Task: estimate the ML-DFT-r2SCAN result for Al2Au3Cu4 (P-6m2).
Answer: Poisson's ratio σ 0.378

Task: estimate the ML-DFT-r2SCAN result for PdSbSm (P6_3/mmc).
Answer: Poisson's ratio σ 0.331

Q: What does ML-DFT-r2SCAN give for BaBiS10Ta4Zr (P2/c)?
A: The Poisson's ratio σ is 0.269.

Q: What does ML-DFT-r2SCAN give for Br2CEu2N2 (C2/m)?
A: The Poisson's ratio σ is 0.319.